Approximate values: calculated results with some random noise added.

Checked the approximate r2SCAN+rVV10 with HSE06 band edges valence offset (film less substrate) for the AlGaAs2(112) [P-4m2] [zincblende (110)]/AlInN2(100) [Pmc21] [wurtzite (11-20)] heterointerface and got about 1.01 eV.
For the work of separation for YB12(100) [Fm-3m] on top of CuBSe2(101) [I-42d] (remark: this method failed a lab check: work of separation), the approximate r2SCAN+rVV10 value is about 1.81 J/m².
Applied to the P–P complex (P_Si–P_Si) in sinoite (Si2N2O), approximate HSE06 gives the binding energy (positive if they attract) (between neutral defects) as 3.5 eV.
For Al diffusing interstitially in orthorhombic YF3 (#62, q = +3), the upper bound on the migration barrier (in all three dimensions) at the approximate r2SCAN level of theory is about 2.64 eV.
Entry for the Ru (11-23) grain boundary with C at interstitial site 2: approximate r2SCAN (Ansatz, on a learned potential's structure, mesh ang: 32) segregation energy per defect = -1.5 eV.
Note on NdCd(111) [Pm-3m] on top of Pd(111) [Fm-3m]: work of separation with approximate r2SCAN+rVV10 is 3.18 J/m².
The approximate r2SCAN number for the upper bound on the migration barrier (in all three dimensions) of O-vacancy-assisted migration of O-site Cl in monoclinic ZrO2 (#14, q = +1) (remark: At the highest saddle the closed shell isn't the lowest electronic state) is about 2.6 eV.
